Sr2Co4Cu3Si4Rh7 (Cmm2) by ML-r2SCAN -> bulk elastic modulus 149 GPa
Au3RhBi6 (P2_1/c), (001) surface by ML-r2SCAN -> workfunction 4.2 eV
amorphous SiO2/HfO2 with an oxide layer of 75% Lu and 25% In by ML-r2SCAN (remark: a learned potential made the glass; this method failed a lab check; the HfO2 is largely crystalline) -> V_t shift -0.19 V
Be impurity in Pd at T = 600 K by ML-r2SCAN -> grain boundary segregation free energy -0.5 eV
Ca in Pt at 700 K by ML-r2SCAN -> grain boundary segregation free energy -0.8 eV
amorphous Si77W13O10 at 2.475 g/cm³ by ML-r²SCAN+rVV10 (remark: a learned potential made the glass) -> tensile modulus 131 GPa
MgSr8CsC13Br7N2 (P-1) by ML-r²SCAN+rVV10 -> hole effective mass m_p* 2.7 m_0
Zn (I4/mmm), dilute Fe solute by ML-r2SCAN -> heat of solution with respect to the pure elemental solute 0.5 eV
Co10Al3Nd2Ge3B4 (P1), (100) surface by ML-r2SCAN -> surface energy σ 1.8 J/m²
a-Y–Zr–O (21.8 at.% Y, 15.2 at.% Zr and 63 at.% O) by ML-r²SCAN+rVV10 (remark: a learned potential made the glass) -> tensile modulus 124 GPa
Al2Ga2Ni3Sb7P3 (Pbca) by ML-r2SCAN -> hole effective mass m_p* 0.4 m_0
Zr3Ti3Au4C4 (P4/nmm) by ML-r2SCAN -> bulk elastic modulus 175 GPa